Surrogate-model predictions for materials that may not exist (not simulated directly):

Q: What does ML-PBEsol+SOC give for cubic LaSn3 (lanthanum tristannide) (space group Pm-3m, No. 221)?
A: The intrinsic resistivity at 300 K is 23.7 μΩ-cm.

Q: What does ML-r²SCAN give for tetragonal Cu4P3Tb2(103) surface (space group I-4m2, No. 119)?
A: The WF is 3.92 eV.

Task: estimate the ML-r²SCAN result for cubic In3NTl(210) surface (space group Pm-3m, No. 221).
Answer: WF 3.93 eV

Task: estimate the ML-r²SCAN result for orthorhombic Hf4O32Sr23Ti (space group Cmmm, No. 65).
Answer: enthalpy of formation -3.14 eV/atom

Q: What does ML-r²SCAN give for triclinic ordered Ba0.5Ca0.5Y2SnSe6(001) surface (space group P-1, No. 2)?
A: The valence band maximum below the vacuum level is 4.65 eV.

Task: estimate the ML-r²SCAN result for rhombohedral C9Ta17Ti (space group R3m, No. 160).
Answer: unscreened plasma frequency 2.73 eV

Q: What does ML-r²SCAN+rVV10 give for tetragonal HgP2 (space group I4122, No. 98) (temperature: 300)?
A: The r2SCAN-BTE orientationally averaged lattice thermal conductivity at 300 K in the isotopically pure limit is 2.76 W/(m·K).

Q: What does ML-r²SCAN give for rhombohedral C6H9AsO6 (arsenic triacetate) (space group R3c, No. 161)?
A: The me* is 5.4 m_e.

Task: estimate the ML-r²SCAN+rVV10 result for a Mo2N (101)/Mg2Ge (111) junction (remark: this method failed a lab check).
Answer: work of separation 2.73 J/m2

Q: What does ML-rev-vdW-DF2 give for monoclinic CuNbTe2(102) surface (space group P21/m, No. 11)?
A: The WF is 4.65 eV.

Q: What does ML-r²SCAN+rVV10 give for the (10-17) surface of Rb3Ag4Br9 (space group R-3m)?
A: The WF is 5.71 eV.

Task: estimate the ML-r²SCAN+rVV10 result for a Mg2SiO4 (101)/GaSb (100) junction (remark: this method failed a lab check).
Answer: work of separation 1.10 J/m2